Surrogate-model predictions

* HfO2 (Pca21), W replacing a Hf atom paired with Zr at a Hf site: ML-HSE06 (remark: shallow levels aren't counted) transition level below conduction band (-3/-4) 0.68 eV
* 4H-SiC (P63mc), one Sn atom in place of a host Si atom with the H_i defect as its nearest neighbour: estimated HSE06 (remark: shallow levels aren't counted) transition level below conduction band (+1/-1) 1.33 eV